{"formula": "FeK3Se3", "sg": "C2/m", "xc": "ML-HSE06", "electronic permittivity": 4.0}
{"formula": "Nb7S30", "sg": "P1", "xc": "ML-r2SCAN", "electronic permittivity by r2SCAN": 6.4}
{"formula": "Cu3K2O12SnSrTa2", "sg": "C2/c", "xc": "ML-r2SCAN", "electronic permittivity": 4.8}
{"formula": "AlAs3Ca3", "sg": "Pnma", "xc": "ML-r2SCAN", "electronic permittivity": 8}
{"formula": "LaGaSe2Cl2", "sg": "P21", "xc": "ML-HSE06", "electronic permittivity": 4.7}
{"formula": "N2S2SeY4", "sg": "C2/m", "xc": "ML-r2SCAN", "electronic permittivity": 6.1}
{"formula": "Cu3F14GeHg2", "sg": "P2_1", "xc": "ML-r2SCAN", "electronic permittivity by r2SCAN": 2.8}
{"formula": "Ag2BGaMg4S6Te2", "sg": "P-1", "xc": "ML-r2SCAN", "electronic permittivity by r2SCAN": 5.3}
{"formula": "GeO12Sr2V4Zr", "sg": "Fdd2", "xc": "ML-HSE06, on the structure from r2SCAN", "electronic permittivity in HSE06": 4.6}
{"formula": "P2S3Sm4", "sg": "C2/m", "xc": "ML-HSE06", "electronic permittivity": 7.3}
{"formula": "MgO8Pt4", "sg": "R-3m", "xc": "ML-HSE06, on the structure from r2SCAN+U", "electronic permittivity": 6.4}
{"formula": "Ir2SnO4", "sg": "Ama2", "xc": "ML-HSE06", "electronic permittivity": 9}